A fitted model's guesses for materials that may not exist (not calculations):

interface between Mo$_{3}$Ga and silicon(111), with segregated H by ML-r²SCAN with HSE06 band edges (remark: this method failed a lab check) => electron Schottky barrier 0.45 eV
interface between YRh and Ga$_{2}$AsSb(110) by ML-r²SCAN with HSE06 band edges (remark: this method failed a lab check) => electron Schottky barrier -0.01 eV
Ni2In on 6H-SiC(0001) by ML-r²SCAN with HSE06 band edges (remark: this method failed a lab check) => electron Schottky barrier 1.11 eV
ZrOs on InAs(001) by ML-r²SCAN with HSE06 band edges (remark: this method failed a lab check) => electron Schottky barrier -0.50 eV
CoSn2 on Ge(110) by ML-r²SCAN with HSE06 band edges (remark: this method failed a lab check) => electron Schottky barrier 0.64 eV
interface between RuGa and aluminum arsenide (110) by ML-r²SCAN with HSE06 band edges (remark: this method failed a lab check) => electron Schottky barrier 0.95 eV
interface between copper disulfide and 4H-SiC(000-1) by ML-r²SCAN with HSE06 band edges (remark: this method failed a lab check) => electron Schottky barrier 1.38 eV
interface between Au$_{2}$Pb and c-BN(110) by ML-r²SCAN with HSE06 band edges (remark: this method failed a lab check) => electron Schottky barrier 1.97 eV
interface between rhodium ditelluride and germanium(100) by ML-r²SCAN with HSE06 band edges (remark: this method failed a lab check) => electron Schottky barrier 0.62 eV
interface between Y$_{5}$Ge$_{3}$ and gallium arsenide (110) by ML-r²SCAN with HSE06 band edges (remark: this method failed a lab check) => electron Schottky barrier 0.44 eV
interface between WIr and InGaAs$_{2}$(001) by ML-r²SCAN with HSE06 band edges (remark: this method failed a lab check) => electron Schottky barrier 0.01 eV
interface between dizirconium silicide and cadmium telluride (001) by ML-r²SCAN with HSE06 band edges (remark: this method failed a lab check) => electron Schottky barrier 0.44 eV